Surrogate-model predictions

Q: What does estimated HSE06 give for a substitutional Cl dopant next to a substitutional Ni dopant (ClC–NiC) in cubic diamond (C) (remark: shallow levels aren't counted)?
A: The (-2/-3) charge transition level above the VBM is 5.24 eV.

Q: What does surrogate HSE06 give for Si on O's site next to Zr on Hf's site in monoclinic HfO2 in P21/c (remark: shallow levels aren't counted)?
A: The (0/-1) charge transition level above the VBM is 3.31 eV.

Q: What does surrogate HSE06 give for a Zr atom occupying an Al lattice site next to Ni at an interstitial site (Zr_Al–Ni_i) in AlN (remark: shallow levels aren't counted)?
A: The (0/-1) charge transition level above the VBM is 5.01 eV.

Q: What does ML-predicted HSE06 give for an Al atom occupying a B lattice site next to an In atom occupying a B lattice site (AlB–InB) in h-BN (remark: shallow levels aren't counted)?
A: The (+1/0) charge transition level above the VBM is 0.73 eV.

Q: What does ML-estimated HSE06 give for a Cl atom occupying an O lattice site next to a Si atom occupying an Al lattice site (ClO–SiAl) in theta-Al2O3 in C2/m, No. 12 (remark: shallow levels aren't counted)?
A: The (+2/0) charge transition level above the VBM is 5.07 eV.

Task: estimate the estimated HSE06 result for Mg on Ga's site next to Si on N's site in wurtzite GaN in P63mc (remark: shallow levels aren't counted).
Answer: (0/-1) charge transition level above the VBM 1.59 eV

Task: estimate the surrogate HSE06 result for a Na atom occupying an In lattice site next to a Na atom occupying an In lattice site (NaIn–NaIn) in InP (remark: shallow levels aren't counted).
Answer: (-1/-2) charge transition level above the VBM 0.52 eV

Task: estimate the ML-predicted HSE06 result for a substitutional O dopant next to F at an interstitial site (O_Ge–F_i) in Ge (remark: shallow levels aren't counted).
Answer: (+1/-1) charge transition level above the VBM 0.63 eV

Task: estimate the ML-HSE06 result for Lu on Zr's site next to Ta on Hf's site in HfZrO4 in Pc (an ordered alloy) (remark: shallow levels aren't counted).
Answer: (+1/0) charge transition level above the VBM 0.46 eV

Task: estimate the ML-estimated HSE06 result for Se on O's site next to interstitial N in rutile GeO2 in P42/mnm (remark: shallow levels aren't counted).
Answer: (+5/+3) charge transition level above the VBM 0.03 eV

Task: estimate the ML-predicted HSE06 result for As on O's site next to Li on Si's site in alpha-quartz SiO2 in P3221 (remark: shallow levels aren't counted).
Answer: (-1/-2) charge transition level above the VBM 5.59 eV

Q: What does ML-HSE06 give for a Fe atom occupying a B lattice site next to a La atom occupying a B lattice site (FeB–LaB) in cubic BAs in F-43m, No. 216 (remark: shallow levels aren't counted)?
A: The (+1/-1) charge transition level above the VBM is 0.75 eV.

Q: What does ML-predicted HSE06 give for a Mg atom occupying a Si lattice site next to a Sb atom occupying a Si lattice site (MgSi–SbSi) in sinoite (Si2N2O) (remark: shallow levels aren't counted)?
A: The (+1/0) charge transition level above the VBM is 0.84 eV.

Task: estimate the estimated HSE06 result for an In atom occupying a Ga lattice site next to a Mo atom occupying a Ga lattice site (InGa–MoGa) in beta-Ga2O3 in C2/m, No. 12 (remark: shallow levels aren't counted).
Answer: (+3/+2) charge transition level above the VBM 1.31 eV

Task: estimate the estimated HSE06 result for a B atom occupying a Ga lattice site next to C at an interstitial site (B_Ga–C_i) in GaAs (remark: shallow levels aren't counted).
Answer: (+1/0) charge transition level above the VBM 0.28 eV

Task: estimate the estimated HSE06 result for an O atom occupying a Se lattice site next to a Sb atom occupying a W lattice site (OSe–SbW) in 2H-WSe2 (remark: shallow levels aren't counted).
Answer: (0/-1) charge transition level above the VBM 0.01 eV

Task: estimate the ML-estimated HSE06 result for Ga on Mg's site next to Zn on Mg's site in MgO in Fm-3m (remark: shallow levels aren't counted).
Answer: (+2/+1) charge transition level above the VBM 0.55 eV

Task: estimate the estimated HSE06 result for Na on Y's site next to interstitial Cl in cubic Y2O3 in Ia-3 (remark: shallow levels aren't counted).
Answer: (-2/-3) charge transition level above the VBM 3.39 eV

Q: What does ML-estimated HSE06 give for a P atom occupying a Zr lattice site next to an O self-interstitial (P_Zr–O_i) in monoclinic ZrO2 in P21/c, No. 14 (remark: shallow levels aren't counted)?
A: The (+1/-1) charge transition level above the VBM is 2.1 eV.

Q: What does ML-estimated HSE06 give for a Cd atom occupying a C lattice site next to a Mg atom occupying a C lattice site (CdC–MgC) in zinc-blende SiC (remark: shallow levels aren't counted)?
A: The (+1/0) charge transition level above the VBM is 0.88 eV.

Q: What does ML-HSE06 give for a Re atom occupying a Si lattice site next to a Sr atom occupying a Si lattice site (ReSi–SrSi) in beta-Si3N4 (remark: shallow levels aren't counted)?
A: The (-2/-3) charge transition level above the VBM is 5.19 eV.

Task: estimate the ML-predicted HSE06 result for Al on Ti's site next to S on O's site in rutile TiO2 in P42/mnm (remark: shallow levels aren't counted).
Answer: (+3/+1) charge transition level above the VBM 1.48 eV

Task: estimate the ML-estimated HSE06 result for a Ba atom occupying a La lattice site next to a Ga atom occupying a La lattice site (BaLa–GaLa) in rhombohedral perovskite LaAlO3 (remark: shallow levels aren't counted).
Answer: (+2/+1) charge transition level above the VBM 0.13 eV

Q: What does surrogate HSE06 give for a Cd atom occupying a Si lattice site next to a P atom occupying a Si lattice site (CdSi–PSi) in zinc-blende SiGe in F-43m, No. 216 (ordered alloy) (remark: shallow levels aren't counted)?
A: The (0/-1) charge transition level above the VBM is 0.28 eV.